Estimates, from a fitted model

# ML-estimated band-gap energy [electronvolts]; ML-estimated thermal conductivity [W/(m K)]
Ba3B1.6Bi0.4S6 | 2.5 0.73
Cd2CeBeS6 | 2.2 1.37
K2CuBr4 | 1.7 1.01
CaYAgS3 (Cmcm) | 2.8 1.45
Cs3Zr0.4Hf1.6I9 | 1.2 0.354
SmCoSbO5 | 2.5 2.99
AlSbSe2O | 1.8 1.61
Nd0.8Sm0.2CrO3 | 3.0 3.32